Machine-learning estimates, not calculations

Compound, Functional, Remark, Work of separation [J/m²]
rhombohedral RbLaO2(0001) covered by orthorhombic MoP2(111), ML-predicted r²SCAN+rVV10, this method failed a lab check: work of separation, 0.39
monoclinic ZnAs2(010) covered by hexagonal TaB2(0001), ML-predicted r²SCAN+rVV10, this method failed a lab check: work of separation, 2.76
hexagonal Nb3Se4(10-10) covered by tetragonal Nb4O5(100), ML-predicted r²SCAN+rVV10, -, 2.48
Fm-3m Cu(100) on Fm-3m Cs2PtCl6(100), ML-predicted r²SCAN+rVV10, this method failed a lab check: work of separation, 0.28
orthorhombic SrTa2O6(100) covered by cubic Al(110), ML-predicted r²SCAN+rVV10, this method failed a lab check: work of separation, 1.37
tetragonal Rb2HgO2(001) covered by cubic MgO(100), ML-predicted r²SCAN+rVV10, -, 0.37
cubic Pt(111) covered by hexagonal Ti3AlC2(0001), ML-predicted r²SCAN+rVV10, -, 6.04
cubic Cs2SnCl6(100) covered by cubic YNi2(100), ML-predicted r²SCAN+rVV10, this method failed a lab check: work of separation, 2.03
cubic TiRu(110) covered by hexagonal Os(0001), ML-predicted r²SCAN+rVV10, -, 5.53
Hf(0001) on B-ended YB2(0001) (aluminium diboride structure), ML-predicted r²SCAN+rVV10, "this method has passed no lab check, and failed one on pairs that react", 7.56
rhombohedral GeTe(11-20) covered by tetragonal BaTiO3(210), ML-predicted r²SCAN+rVV10, -, 0.79
P4/mmm CoPt(001) on Cmcm YSi(111), ML-predicted r²SCAN+rVV10, -, 3.55